Machine-learning estimates, not calculations

Calculations on P63/mmc Re(0001) on Fm-3m LaSe(100) with estimated r²SCAN+rVV10 yield a work of separation of 2.1 J/m².
Calculations on C2/m TaTe2(20-1) on F-43m ThNiSn(110) with estimated r²SCAN+rVV10 (remark: this method failed a lab check: work of separation) yield a work of separation of 1.2 J/m².
With estimated r²SCAN+rVV10, we obtain for P63/mmc Hf2S(0001) on C2/m MnPS3(001) (remark: this method failed a lab check: work of separation) a work of separation of 3.1 J/m².
Calculations on In(001)/CuInTe2(110) with estimated r²SCAN+rVV10 (remark: this method failed a lab check: work of separation) yield a work of separation of 0.6 J/m².
With estimated r²SCAN+rVV10, we obtain for TiIr3(111)/InSb(100) (remark: this method failed a lab check: work of separation) a work of separation of 2.4 J/m².
With estimated r²SCAN+rVV10, we obtain for Pd3Te2(021)/Ag2BaS2(0001) (remark: this method failed a lab check: work of separation) a work of separation of 1 J/m².
Calculations on GaSb(100)/ZnSe2(100) with estimated r²SCAN+rVV10 yield a work of separation of 1.2 J/m².
Calculations on Th(110)/A15 W(110) with estimated r²SCAN+rVV10 yield a work of separation of 4 J/m².